Properties predicted by machine learning for known or invented materials (not simulated directly)

- In7Si (space group P21/m), (011) slab: ML-DFT-r2SCAN surface formation energy 0.4 J m-2